Throughout this document, values are a machine-learned model's estimates of what the named functional would produce, not calculations or measurements. Some random noise has been added.

The predicted separation energy per unit area (after relaxation, impurity kept on the side that minimizes the energy) for the Bi(0001)/Mo₂N(100) interface after the addition of hydrogen at an areal density of 2.2 nm^-2 (remark: not checked against measurements), using ML-predicted r2SCAN, is 0.83 J/m2.
We report the ML-predicted HSE06 pair binding energy (neutral defects, positive = bound) for substitutional Cl complexed with substitutional Ni in α-Ge as about 1.54 eV.
The table lists the ML-predicted HSE06 pair binding energy for neutral defects (positive means attraction) for the Cl-Au pair (Cl_{C}–Au_{Si}) in zinc-blende SiC as 4.1 eV.
For the Be<sub>Sn</sub>-V<sub>Sn</sub> associate in α-OSn, we find the ML-predicted HSE06 association energy (> 0 is attractive) for neutral pair from neutral constituents to be 0.3 eV.
The entry for an interface between Ti₅Ge₃ and Ge(001) containing the Al_i defect (remark: an idealized interface) records the ML-predicted r2SCAN segregation energy (final minus initial energy as the dopant leaves the semiconductor interior for the best interface site) as -2.8 eV.
The segregation energy (minimum dopant energy over interface sites minus its energy within the semiconductor) obtained with ML-predicted r2SCAN for interstitial vanadium at an interface site in the ZrGe/Si(001) stack (remark: an idealized interface) is -2.1 eV.
Based on ML-predicted r2SCAN, the energy of segregation (dopant at the optimal interface site minus dopant in the semiconductor) for tin substituting for Si placed at the HfGe-on-Si(110) interface (remark: an idealized interface) is estimated at -0.2 eV.
The predicted binding energy (positive if they attract) (between neutral defects) for the (Sb_Ti + F_i) complex in tetragonal SrTiO3, using ML-predicted HSE06, is 3.4 eV.
Property: complex binding energy (> 0 is attractive) for neutral pair from neutral constituents; system: a defect pair of the Mn interstitial and C substituting for Al in corundum (aluminum(III) oxide); ML-predicted HSE06 value: 3.8 eV.
At the ML-predicted r2SCAN level, the work of separation (relaxed separated slabs minus the joined interface, per unit area, with the impurity on its preferred side) for a layer of Cr(110) on a substrate of LiTaO₃(10-10) with 3.6 atoms of carbon per square nanometre sandwiched between them (remark: not checked against measurements) is 1.2 J/m2.
For selenium substituting for Si at the plane of contact between Zr₅Ge₃ and Si(110) (remark: an idealized interface), we find the ML-predicted r2SCAN dopant segregation energy to be about -1.9 eV.
With ML-predicted HSE06, the neutral-interstitial binding energy for a cluster of three Bi substituted next to a vacancy in α-Ge with the Cu_i defect attached is 1.83 eV.
This section concerns the AgMg(110)-on-IrO₂(100) interface carrying 8.3 silicon atoms per square nanometre (remark: this method has passed no lab check, and failed one on pairs that react), whose impurity-modified work of separation in ML-predicted r2SCAN+rVV10 is 2.23 J/m2.
Result for a film of Pt(111) on corundum-type Al₂O₃(0001) with 8.9 fluorine atoms per square nanometre at the interface (remark: this method failed a lab check: a work of adhesion's change between two substrates), ML-predicted r2SCAN+rVV10 level, interfacial work of separation: 2.0 J/m2.
According to ML-predicted HSE06, the interstitial trapping energy for the Mn_i defect trapped by the vacancy-dopant cluster Te2V in silicon-I (remark: all defects neutral) equals 2.03 eV.
